Estimates for ideal, clean interfaces

Q: What does ML-predicted r2SCAN+rVV10 give for bcc W (100) grown on A15 Cr3Si (100)?
A: The work per unit area to separate the interface into two free surfaces is 5.86 J m⁻².

Q: What does ML-predicted r2SCAN+rVV10 give for tetragonal InBi (001) grown on orthorhombic SrRuO3 (010)?
A: The work per unit area to separate the interface into two free surfaces is 0.8 J m⁻².

Q: What does ML-predicted r2SCAN+rVV10 give for orthorhombic AlO2H (100) grown on cubic BaZrO3 (110)?
A: The work per unit area to separate the interface into two free surfaces is 1.31 J m⁻².

Task: estimate the ML-predicted r2SCAN+rVV10 result for tetragonal FePt (100) grown on hexagonal NiSb (10-10).
Answer: work per unit area to separate the interface into two free surfaces 2.56 J m⁻²